{"compound": "monolayer WS2/VS2", "method": "ML-r²SCAN+rVV10", "unrelaxed work of separation W_sep [J/m²]": 0.32}